crystal; space group; case; theory; remark; result
Al₀.₅Ga₀.₅As₀.₇₅P₀.₂₅/In₀.₁₂₅Al₀.₁₂₅Ga₀.₇₅P interface, coherently strained to (110)-oriented Al₀.₈₇₅Ga₀.₁₂₅P₀.₆₈₇₅Sb₀.₃₁₂₅; -; -; ML-HSE06 with spin–orbit coupling; this method failed a lab check; band offset CBM(second layer) − CBM(first layer) -0.12 eV
P₃H₂₄C₂₃N; Cc, No. 9; -; ML-r²SCAN+rVV10; -; average electron effective mass 6.0 m_0
Ni4InSn6; I-42m; -; ML-r2SCAN meta-GGA; -; formation energy per atom -0.07 eV atom⁻¹
In0.8125Al0.1875As/In0.5625Ga0.4375As0.8125P0.1875 on InP(001); -; -; ML-HSE06 with spin–orbit coupling; this method failed a lab check; band offset VBM(first layer) − VBM(second layer) 0.04 eV
Co₂CdO₃; P3̄m1, No. 164; at T = 300 K; ML-r2SCAN meta-GGA; -; phonon thermal conductivity of the isotopically pure crystal 8.2 W m⁻¹ K⁻¹
ScRh₃(110) (Pm3̄m) contact on SnO₂(110) (P4₂/mnm); -; -; ML-r²SCAN+rVV10 with HSE06 band edges; this method failed a lab check; electron barrier height -0.27 eV
Y₄Te₃S₃O₂₄; I4mm, No. 107; -; ML-r2SCAN meta-GGA; -; effective hole mass 9.0 m_0
InAlP (In fraction 0.3125)/HgMgSe (Hg fraction 0.125) interface, coherently strained to (001)-oriented GaAs; -; -; ML-HSE06 with spin–orbit coupling; this method failed a lab check; band offset CBM(second layer) − CBM(first layer) -0.09 eV
ScBrO₄; Cmcm, No. 63; -; ML-r2SCAN meta-GGA; -; shear modulus 32.3 GPa
ScRhGa; P6̄2m, No. 189; -; ML-r2SCAN meta-GGA; -; formation energy per atom -0.92 eV atom⁻¹
Ca₆IrRh₃; Cmmm, No. 65; -; ML-r2SCAN meta-GGA; -; bulk modulus K 52 GPa
a-GeTeSe (atomic ratio Ge:Te:Se = 31:20:49); -; -; an ML model of a learned potential; -; mass per unit volume 4.39 g cm⁻³
CaY₄Bi₄Te; I4/mmm, No. 139; -; ML-r2SCAN meta-GGA; -; shear modulus 33.6 GPa
film of Ga₀.₆Ti₀.₄O₁.₇ on Ge; -; -; ML-r²SCAN with hybrid band edges; "a learned potential made the glass; this method failed a lab check"; conduction-edge offset (barrier for electrons) 1.40 eV
MnCu₂O₄; P2₁/c, No. 14; -; ML-r²SCAN+U and HSE06; -; high-frequency dielectric constant ε_∞ 6.61
NaSbTe₂; Fd3̄m, No. 227; -; ML-HSE06 hybrid DFT; -; estimated electronic band gap 1.41 eV
a-Si₃₂Y₄.₄O₄₉.₆N₁₄; -; -; ML-r2SCAN meta-GGA; a learned potential made the glass; estimated E_g (with band tails) 3.74 eV
(001)-oriented Pd₂Cu₁₀SiAu₁₁ surface; P4/mmm, No. 123; -; ML-RPBE; -; RPBE ΔE_ads(*O) 2.04 eV
Rb₃Ca₂UTe₆; C2/m, No. 12; -; ML-r²SCAN and r²SCAN+rVV10; -; static dielectric constant 10.9
TlGdS₂; R3̄m, No. 166; V_S center, at the chemical potential limit most favorable to the defect; ML-r²SCAN+rVV10 with HSE06 band edges; further charges may be stable; formation energy ΔE_f with the Fermi level at the center of the bandgap 2.68 eV
PbZrO3/LaLuO3 on Ba0.5Pb0.5Zr0.5Sn0.5O3(001); -; -; an ML model of a dielectric-dependent hybrid with spin–orbit coupling; this method failed a lab check; band offset VBM(first layer) − VBM(second layer) 0.36 eV
BaPdGa6; P4/mmm; -; ML-r2SCAN meta-GGA; -; plasma frequency 5.14 eV
PuZn₂PH₂Br₂; P1̄, No. 2; -; ML-r²SCAN+rVV10; -; average electron effective mass 15.7 m_0
Ti₆In₂CO; Fm3̄m, No. 225; -; ML-r2SCAN meta-GGA; -; plasma frequency 1.93 eV